Estimates, from a fitted model

Each compound, then its ML-estimated band gap [electron volts]
Ca2H3Br: 3.26
RbPrSiS4: 3.58
Zn6Eu3B2P8: 1.20
Pr4Si3O12: 6.11
W3InRbO8: 1.36
Co(SmO3)2: 1.22
Ba2AsLaS5: 2.54
Ge0.18Pb0.82Se: 0.28
BaAgTaSe4: 1.67
Hg0.8Ca0.2O: 2.39
Rb0.05K0.95BiSe2: 0.98
InAgHg2S4: 1.10
Cu0.5GeSr0.035Pb1.715S4: 1.58
Al0.05In0.95CuGeS4: 2.23
Cd3Ta4Nd2S16: 1.33
Ge0.41Sn0.59S: 1.32
In0.94Ga0.1Sb0.06P0.9: 1.27
NaAlGe1.4Si0.6O6: 6.13
CdPSe0.3Te2.7: 1.46
Y2Sr2GeO5F4: 5.62
YSbO4: 4.29
CsPbI0.6Br2.4: 2.28
NbCu2O6As: 2.18
ReEu3Rb3K2H18: 2.16
NaSmSnS4: 2.41
Lu3BiO6: 3.23
Cs2SnP2S6: 2.78
Y4.6Pr0.4S7: 2.59
TiKSbS4: 1.46
V0.9Y0.1Cl2: 2.72
Sn0.98Ge0.02Te2: 0.33
Mn0.9Fe0.1O2: 1.09